Surrogate-model predictions

Calculations on dimolybdenum boride (001) [I4/mcm] deposited on terbium arsenide (100) [Fm-3m] with ML-predicted r2SCAN+rVV10 yield a work of separation of 2.8 J/m2.

With ML-predicted r2SCAN+rVV10, we obtain for PtCoO2(01-12) [R-3m] deposited on scandium trialuminide (110) [Pm-3m] a work of separation of 2.9 J/m2.